Every entry in this file is a machine-learned estimate of what the listed functional would return, not a calculated or measured result. Some random noise has been added.

The ML-predicted HSE06 prediction for the pairing energy (neutral pair from neutral constituents, isolated defects minus complex) of the O–Ni complex (O_Ge–Ni_i) in Ge is 1.8 eV.
For reference, the ML-predicted r2SCAN solute segregation energy (energy with the dopant at its preferred interface site less that with it in the semiconductor) for Zn substituting for Si at the interface of YZn3 (relaxed from COD 2106397) on Si(110) (remark: an idealized interface) is -1.8 eV.
Checked the ML-predicted HSE06 sequential binding energy (energy with which the preformed neutral cluster holds one further neutral interstitial) for a single Mn interstitial added to a monovacancy with three S substituted in its first shell in diamond-cubic germanium (Fd$\bar{3}$m) and got 2.63 eV.
System: a Cu–Sb defect pair (Cuᵢ–Sb_Zn) in ZnSe; functional: ML-predicted HSE06; complex binding energy for neutral defects (positive means attraction): about 1.2 eV.
The ML-predicted r2SCAN value of the work of separation after relaxation for the Ag(111)/MoB2(01-12) (rhombohedral MoB2 type) junction incorporating an amount of F equivalent to 0.42 ML (remark: not checked against measurements) is 0.32 J/m2.
For a gallium–yttrium defect pair (Ga(Si)–Y(Si)) in Si, the ML-predicted HSE06 binding energy (positive if they attract) (between neutral defects) is 1.0 eV.
For the relaxed work of adhesion of the Ag(001)/GeO2(100) (rutile structure) interface with a sheet density of 9.2e14 C atoms per cm² (remark: this method failed a lab check: a work of adhesion's change between two substrates), ML-predicted r2SCAN+rVV10 yields about 0.34 J/m2.
The binding energy of the complex (neutral pair from neutral constituents, positive means attraction) obtained with ML-predicted HSE06 for the (Ru$_\text{i}$ + Zn$_\text{In}$) complex in bixbyite In$_{2}$O$_{3}$ is 2.9 eV.
Checked the ML-predicted HSE06 binding energy of the added interstitial for an interstitial Li atom held at the dopant-decorated vacancy NV in silicon-I (remark: all defects neutral) and got 2.4 eV.
In the ML-predicted HSE06 description of a Nb–Ta defect pair (Nb_i–Ta_i) in zinc-blende ZnSe, the E_bind for neutral pair from neutral constituents (energy cost of separating the pair) is about 2.54 eV.
Note that the ML-predicted HSE06 binding energy of the complex for neutral defects (isolated defects minus complex) for a Na-for-Ge substitution adjacent to a Ca-for-Si substitution in zinc-blende SiGe (atomically ordered alloy) is about 2.9 eV.
Property: segregation energy (energy change on moving the dopant from inside the semiconductor to its most stable interface site); system: vanadium at an interstitial site located at the SiGe(001)/CoSi2 (fluorite type) boundary (remark: an idealized interface); ML-predicted r2SCAN value: -3.8 eV.
For the segregation energy (minimum dopant energy over interface sites minus its energy within the semiconductor) for the B-on-Si substitution at the Si(111) face beneath a layer of Ta5Si3 (remark: an idealized interface), the ML-predicted r2SCAN value is about -0.9 eV.
The predicted binding energy (positive if they attract) (between neutral defects) for La on Ge's site next to Nb on Si's site in zinc-blende SiGe (F-43m, an ordered alloy), using ML-predicted HSE06, is 3.7 eV.
When interstitial Na next to interstitial Na in wurtzite BeO (P63mc) is treated with ML-predicted HSE06, the binding energy (> 0 is attractive) for neutral pair from neutral constituents is 2.3 eV.
For Al2O3(0001) (corundum structure) covered first with 1.2e15 atoms/cm² of F and then with Bi(0001) (remark: not checked against measurements), we find the ML-predicted r2SCAN relaxed work of separation (impurity left on the energetically preferred surface) to be about 1.3 J/m2.
Density functional theory with ML-predicted HSE06 puts the association energy for neutral defects (energy cost of separating the pair) for a defect pair of the Zn interstitial and P substituting for O in fluorite CeO2 at 2.65 eV.
